* HgIn (P4/mmm), (201) surface plane: ML-r2SCAN+rVV10 E_surf 0.52 J m-2
* Ti₂HfSi₂ (P4/mbm), (201) surface plane: ML-DFT-r2SCAN E_surf 2.12 J m-2
* SnTe3 (Cmcm), (010) surface: ML-r2SCAN+rVV10 E_surf 0.23 J m-2
* La6Ir3Ni (R3), (0001) surface: ML-DFT-r2SCAN E_surf 0.70 J m-2
* Hf₂PNSe (Pmmn), (021) surface plane: ML-DFT-r2SCAN E_surf 0.81 J m-2
* CdSi₂O₅ (Pbam), (120) surface plane: ML-DFT-r2SCAN E_surf 1.03 J m-2
* GeSb₄As₃ (R3m), (01-18) surface plane: ML-DFT-r2SCAN E_surf 0.31 J m-2
* ScZnSb (P63/mmc), (10-13) surface: ML-DFT-r2SCAN E_surf 0.72 J m-2